formula & symmetry & method & CBM effective mass [m₀] \\
\hline
C9H14AgN5S3 & P6_3/m & ML-r²SCAN+rVV10 & 2.49 \\
orthorhombic CaSnO$_{3}$ & Pnma, orthorhombic & ML-r²SCAN+rVV10 & 0.41 \\